Estimates for ideal, clean interfaces

ML-estimated r²SCAN+rVV10 predicts that CoPt (001) [P4/mmm] grown on magnesium fluoride (101) [P4$_{2}$/mnm] (remark: this method failed a lab check: work of separation) has a W$_{sep}$ of 0.69 J m-2.
ML-estimated r²SCAN+rVV10 gives V$_{6}$Si$_{5}$ (011) [Ibam] grown on tin (101) [I4$_{1}$/amd] a W$_{sep}$ of 2.08 J m-2.
ML-estimated r²SCAN+rVV10 predicts that Ti$_{5}$Te$_{4}$ (100) [I4/m] grown on titanium diboride (10$\bar{1}$2) [P6/mmm] has a W$_{sep}$ of 1.7 J m-2.
ML-estimated r²SCAN+rVV10 gives magnesium (0001) [P6$_{3}$/mmc] grown on LaRh (001) [Cmcm] a W$_{sep}$ of 1.64 J m-2.
ML-estimated r²SCAN+rVV10 predicts that silver selenate (111) [Fddd] grown on indium monoselenide (0001) [P6$_{3}$/mmc] has a W$_{sep}$ of 0.42 J m-2.
ML-estimated r²SCAN+rVV10 gives Ag$_{3}$Sn (001) [Pmmn] grown on SrSi$_{6}$N$_{8}$ (110) [Imm2] (remark: this method failed a lab check: work of separation) a W$_{sep}$ of 1.72 J m-2.
ML-estimated r²SCAN+rVV10 predicts that titanium monoboride (001) [Pnma] grown on samarium oxysulfide (01$\bar{1}$1) [P$\bar{3}$m1] (remark: this method failed a lab check: work of separation) has a W$_{sep}$ of 2.13 J m-2.
ML-estimated r²SCAN+rVV10 gives SrMg (111) [Pm$\bar{3}$m] grown on divanadium carbide (010) [Pbcn] a W$_{sep}$ of 2.63 J m-2.
ML-estimated r²SCAN+rVV10 gives silver subfluoride (10$\bar{1}$0) [P$\bar{3}$m1] grown on CuAu$_{3}$ (110) [Pm$\bar{3}$m] a W$_{sep}$ of 1.78 J m-2.
ML-estimated r²SCAN+rVV10 gives iridium (100) [Fm$\bar{3}$m] grown on ruthenium aluminide (100) [Pm$\bar{3}$m] a W$_{sep}$ of 5.65 J m-2.
ML-estimated r²SCAN+rVV10 gives iridium (001)/rock salt-structured zirconium nitride (110) (remark: this method has passed no lab check, and failed one on pairs that react) a W$_{sep}$ of 4.78 J m-2.
ML-estimated r²SCAN+rVV10 gives V(110) on MoB(110) (α-MoB structure) (remark: this method has passed no lab check, and failed one on pairs that react) a W$_{sep}$ of 5.16 J m-2.
ML-estimated r²SCAN+rVV10 gives ditantalum nitride (0001) [P$\bar{3}$1m] grown on YbHg (111) [Pm$\bar{3}$m] a W$_{sep}$ of 2.75 J m-2.
ML-estimated r²SCAN+rVV10 predicts that I4/m Nb5Te4(110) on Pnma ZrGe(001) has a W$_{sep}$ of 1.16 J m-2.
ML-estimated r²SCAN+rVV10 gives Ba$_{2}$ZnN$_{2}$ (101) [I4/mmm] grown on lithium hydride (100) [Fm$\bar{3}$m] a W$_{sep}$ of 0.45 J m-2.
ML-estimated r²SCAN+rVV10 gives Fm-3m ZrO2(110) on Fm-3m NaI(110) a W$_{sep}$ of 0.7 J m-2.